Output of a DFT surrogate

| Compound | Functional | Remark | Estimated Tauc band gap [eV] |
|---|---|---|---|
| amorphous Hf68Ge32 oxide | ML-r2SCAN with HSE06's shift | a learned potential made the glass; this method failed a lab check | 5.24 |
| a-Al0.78La0.16Ga0.06Ox | ML-r2SCAN with HSE06's shift | a learned potential made the glass; this method failed a lab check | 6.06 |
| amorphous Ni81Ga19 oxynitride with 54% N | ML-r2SCAN with HSE06's shift | a learned potential made the glass; this method failed a lab check | 2.69 |
| amorphous Zn48W29Nb16Mg7 oxide | ML-r2SCAN with HSE06's shift | a learned potential made the glass; this method failed a lab check | 4.13 |